Surrogate-model predictions

When P4/mmm CoPt(001) on Pnma IrGe(011) is calculated with surrogate r2SCAN+rVV10, the work of separation is 3.38 J m-2.
We ran surrogate r2SCAN+rVV10 on cubic NiAl(111) on rhombohedral Ba₂BiSbO₆(0001) (remark: this method failed a lab check: work of separation) and found that its work of separation is 1.16 J m-2.
When the B-ended TaB₂(0001)–CuZn(110) interface is calculated with surrogate r2SCAN+rVV10 (remark: this method has passed no lab check, and failed one on pairs that react), the work of separation is 2.56 J m-2.
We ran surrogate r2SCAN+rVV10 on P4/mmm FePt(101) on P63/mmc Ru(10-10) and found that its work of separation is 4.15 J m-2.
When trigonal CaIr₂P₂(10-10) on trigonal BiPO₄(10-10) is calculated with surrogate r2SCAN+rVV10, the work of separation is 1.53 J m-2.
When hexagonal Ti₂AlC(0001) on cubic GaAs(110) is calculated with surrogate r2SCAN+rVV10 (remark: this method failed a lab check: work of separation), the work of separation is 3.02 J m-2.
When P63/mmc Ti(10-10) on C2/m In2Si2O7(110) is calculated with surrogate r2SCAN+rVV10 (remark: this method failed a lab check: work of separation), the work of separation is 3.32 J m-2.
When cubic NaF(100) on orthorhombic As₂SO₆(001) is calculated with surrogate r2SCAN+rVV10, the work of separation is 0.25 J m-2.
We ran surrogate r2SCAN+rVV10 on AlB2-type YSi₂(10-10) on cubic Ir(111) and found that its work of separation is 4.22 J m-2.
We ran surrogate r2SCAN+rVV10 on Pnma ZrPtGe(100) on I4mm BaSrTi2O6(110) [perovskite (100)] (remark: this method failed a lab check: work of separation) and found that its work of separation is 3.32 J m-2.
When I4/mcm Hf2Ge(211) on P4/mmm MnPt(110) is calculated with surrogate r2SCAN+rVV10, the work of separation is 3.75 J m-2.
We ran surrogate r2SCAN+rVV10 on fluorite-type PtIn₂(111) on tetragonal NbPd₃(001) and found that its work of separation is 2.78 J m-2.
When Pnma CsPbBr3(010) on Fd-3m ZnGa2O4(100) is calculated with surrogate r2SCAN+rVV10, the work of separation is 1.07 J m-2.
We ran surrogate r2SCAN+rVV10 on cubic Si(111) on cubic RbBr(100) and found that its work of separation is 0.38 J m-2.
When hexagonal AgCoO₂(10-10) on cubic TiNiSn(110) is calculated with surrogate r2SCAN+rVV10, the work of separation is 2.23 J m-2.
When hexagonal Nb₃Se₄(11-20) on cubic V₃Sb(111) is calculated with surrogate r2SCAN+rVV10, the work of separation is 2.18 J m-2.